Read every value below as a machine-learned estimate of what the stated method would give, not as a calculation or measurement. Some random noise has been added.

ML-predicted HSE06 hybrid DFT predicts the complex binding energy (energy cost of separating the pair) for neutral defects for the complex formed by substitutional Sn and substitutional Ru in elemental silicon-I to be 0.2 eV.
Property: binding energy for neutral defects (> 0 is attractive); system: the molybdenum interstitial neighboring the molybdenum interstitial in Si; ML-predicted HSE06 hybrid DFT value: 1.0 eV.
We consider the V_Ge–Cr_Si center in zinc blende Si0.5Ge0.5 (F-43m, atomically ordered alloy), for which the ML-predicted HSE06 hybrid DFT binding energy Eb (neutral pair from neutral constituents, positive = bound) is 2.2 eV.
Next is interstitial Co next to interstitial Ni in zinc-blende SiGe (F-43m, an ordered alloy), where ML-predicted HSE06 hybrid DFT puts the E_bind for neutral pair from neutral constituents (positive means attraction) at 0.9 eV.
We report the ML-predicted HSE06 hybrid DFT pairing energy (positive means attraction) for neutral pair from neutral constituents for gallium on the silicon site paired with a ruthenium interstitial defect (Ga_Si–Ru_i) in zinc-blende SiGe (ordered alloy phase) as 1.19 eV.
